compound	symmetry	case	method	remark	ε(+/0) − Ev [eV]
CuInO2	P63/mmc	Br on O's site	ML-HSE06	further charges may be stable	1.57
Ca5Si2N6	C2/m	phosphorus atom occupying a nitrogen lattice site (P_{N})	ML-r²SCAN with HSE06 band edges	further charges may be stable	0.54